glassy SiO₂–ZnO–P₂O₅ (90.3 mol% SiO₂, 7.2 mol% ZnO, 2.6 mol% P₂O₅) by ML-DFT (r2SCAN) (remark: a learned potential made the glass) => DC dielectric constant 4.14
amorphous Al38Mg35Nb27 oxide by ML-DFT (r2SCAN) (remark: a learned potential made the glass) => DC dielectric constant 13.1
glassy Ga₂O₃-Y₂O₃-Al₂O₃ (molar ratio 78:18:4) by ML-DFT (r2SCAN) (remark: a learned potential made the glass) => DC dielectric constant 12.4
amorphous Si59Al29B12 oxynitride with 22% N by ML-DFT (r2SCAN) (remark: a learned potential made the glass) => DC dielectric constant 5.70
amorphous Zr76Fe24 oxide by ML-DFT (r2SCAN) (remark: a learned potential made the glass) => DC dielectric constant 22.4
glassy Al₂O₃–ZrO₂–Ta₂O₅ (48.1 mol% Al₂O₃, 47.3 mol% ZrO₂, 4.6 mol% Ta₂O₅) by ML-DFT (r2SCAN) (remark: a learned potential made the glass) => DC dielectric constant 13.8
glassy Al₀.₅₃Sc₀.₄Zr₀.₀₇O₁.₁₄N₀.₂₇ by ML-DFT (r2SCAN) (remark: a learned potential made the glass) => DC dielectric constant 14.8
glassy Ta₂O₅–TiO₂–Al₂O₃ (29.4 mol% Ta₂O₅, 52.9 mol% TiO₂, 17.6 mol% Al₂O₃) by ML-DFT (r2SCAN) (remark: a learned potential made the glass) => DC dielectric constant 18.2
glassy Al₂O₃–CaO (66.7 mol% Al₂O₃, 33.3 mol% CaO) by ML-DFT (r2SCAN) (remark: a learned potential made the glass) => DC dielectric constant 9.2
glassy Al₂O₃–La₂O₃–SiO₂ (42.5 mol% Al₂O₃, 34.5 mol% La₂O₃, 23 mol% SiO₂) by ML-DFT (r2SCAN) (remark: a learned potential made the glass) => DC dielectric constant 14.2
glassy Si₆₉N₃₁ (mass density 2.717 g cm⁻³) by ML-DFT (r2SCAN) (remark: a learned potential made the glass) => DC dielectric constant 14.9
glassy ZrO₂–Al₂O₃–La₂O₃ (55.1 mol% ZrO₂, 25.4 mol% Al₂O₃, 19.6 mol% La₂O₃) by ML-DFT (r2SCAN) (remark: a learned potential made the glass) => DC dielectric constant 19.1
glassy ZrO₂–La₂O₃–HfO₂ (52.9 mol% ZrO₂, 17.6 mol% La₂O₃, 29.4 mol% HfO₂) by ML-DFT (r2SCAN) (remark: a learned potential made the glass) => DC dielectric constant 23.3
glassy Al₅₁Hf₉C₂₄H₁₆ (at.%, mass density 2.488 g cm⁻³) by ML-DFT (r2SCAN) (remark: a learned potential made the glass) => DC dielectric constant 14.7
glassy Ge₃₂Si₂₉Se₃₉ (at.%) by ML-DFT (r2SCAN) (remark: a learned potential made the glass) => DC dielectric constant 13.2
glassy HfO₂–La₂O₃–Al₂O₃ (68.4 mol% HfO₂, 17.1 mol% La₂O₃, 14.5 mol% Al₂O₃) by ML-DFT (r2SCAN) (remark: a learned potential made the glass) => DC dielectric constant 18.7